Properties predicted by machine learning for possibly hypothetical materials

According to ML-r2SCAN, Sc6UO12 in R-3, #148 (remark: without LO-TO splitting) has a highest-frequency Γ mode without LO–TO splitting of 769 cm-1. According to ML-r2SCAN, La2ScPt4Ge3 in P-4m2 (remark: without LO-TO splitting) has a highest-frequency Γ mode without LO–TO splitting of 245 cm-1. At the ML-r2SCAN level, Hf2Zn3Cu2TeO11 in P-1, #2 (remark: without LO-TO splitting) shows a highest-frequency Γ mode without LO–TO splitting of 746 cm-1. At the ML-r²SCAN+rVV10 level, Cs2AuIn3Te6 in C2/c, #15 (remark: without LO-TO splitting) shows a highest-frequency Γ mode without LO–TO splitting of 193 cm-1. According to ML-r2SCAN, BaMg(SO4)2 in R-3, #148 (remark: without LO-TO splitting) has a highest-frequency Γ mode without LO–TO splitting of 1183 cm-1. According to ML-r²SCAN+U, LiFe3Mo2O8 in C2/m, #12 (remark: without LO-TO splitting) has a highest-frequency Γ mode without LO–TO splitting of 675 cm-1. According to ML-r2SCAN, KSiO(AsO4) in C2/c, #15 (remark: without LO-TO splitting) has a highest-frequency Γ mode without LO–TO splitting of 1017 cm-1. According to ML-r2SCAN, Sr6GeAs5 in P-1, #2 (remark: without LO-TO splitting) has a highest-frequency Γ mode without LO–TO splitting of 241 cm-1. At the ML-r²SCAN+U level, Y4Co3BiO12 in P-1, #2 (remark: without LO-TO splitting) shows a highest-frequency Γ mode without LO–TO splitting of 635 cm-1. According to ML-r2SCAN, CsYSiS4 in P21, #4 (remark: without LO-TO splitting) has a highest-frequency Γ mode without LO–TO splitting of 566 cm-1. According to ML-r²SCAN+U, Ta2Te2O11 in P-1, #2 (remark: without LO-TO splitting) has a highest-frequency Γ mode without LO–TO splitting of 941 cm-1. At the ML-r2SCAN level, YSb3F12 in R-3c (remark: without LO-TO splitting) shows a highest-frequency Γ mode without LO–TO splitting of 608 cm-1. At the ML-r2SCAN level, BaZnAs2O5 in P4mm, #99 (remark: without LO-TO splitting) shows a highest-frequency Γ mode without LO–TO splitting of 796 cm-1. At the ML-r²SCAN+U level, CaLuFeTiO6 in Pc, #7 (remark: without LO-TO splitting) shows a highest-frequency Γ mode without LO–TO splitting of 748 cm-1. At the ML-r2SCAN level, MnPO4 in Pnma (remark: without LO-TO splitting) shows a highest-frequency Γ mode without LO–TO splitting of 1174 cm-1. At the ML-r²SCANh level, Li2Zn4W4SiO16F6 in C2/m, #12 (remark: without LO-TO splitting) shows a highest-frequency Γ mode without LO–TO splitting of 1009 cm-1.